Machine-learning estimates, not calculations

Calculations on Ta (110) deposited on WSi2 (110) with ML-r²SCAN+rVV10 (remark: this method has passed no lab check, and failed one on pairs that react) yield a separation work of 4.96 J m⁻². With ML-r²SCAN+rVV10, we obtain for cubic Ir (100) grown on hexagonal NbSe2 (0001) an ideal work of separation (W_sep) of 2.04 J m⁻². With ML-r²SCAN+rVV10, we obtain for hexagonal LiPd (10-10) grown on hexagonal Ti (0001) an ideal work of separation (W_sep) of 4.2 J m⁻². Calculations on cubic YZn (111) grown on tetragonal FeGa3 (111) with ML-r²SCAN+rVV10 (remark: this method failed a lab check: work of separation) yield an ideal work of separation (W_sep) of 2.73 J m⁻².